Machine-learning estimates, not calculations

## Hf0.5Zr0.5O2 in hafnia's polar orthorhombic form, with Hf and Zr in alternate (001) planes, nearest-neighbor pair of interstitial Be and a C_Hf substitution
estimated HSE06 results
fixed-charge binding energy (q = +2): 1.83 eV

## wurtzite ZnO, nearest-neighbour configuration of a single Cu atom replacing Zn and N at an interstitial site
ML-HSE06 results
binding energy of the +2 complex: 0.77 eV

## bixbyite In2O3 (Ia-3), Be substituting for In next to a Mn atom at an interstitial site
ML-estimated HSE06 results
binding energy (Fermi level at the host's own trapped hole's level): 1.08 eV

## zinc-blende GaAs, nearest-neighbor pair of a Na atom at an interstitial site and a Cu atom at an interstitial site
surrogate HSE06 results
neutral-state association energy: 0.61 eV

## wurtzite GaN, substitutional P on the N site and a single Cl interstitial on neighbouring sites
ML-HSE06 results
charge-neutral pair binding energy: 0.26 eV

## monoclinic HfO2, complex of a vacancy left by a missing O atom and substitutional Re on the Hf site at nearest-neighbour separation
estimated HSE06 results
neutral-state association energy: 0.93 eV

## zinc-blende SiGe, substitutional W on the Si sublattice paired with an O atom at an interstitial site, an ordered alloy
estimated HSE06 results
binding energy (positive if they attract) (Fermi level at mid-gap): 0.3 eV

## cubic Sc2O3, single Ga atom replacing Sc with the Mn_Sc substitutional defect as its nearest neighbour
ML-HSE06 results
pair binding energy (Ga_Sc(0) + Mn_Sc(+1) → Ga_Sc–Mn_Sc(+1)): 0.17 eV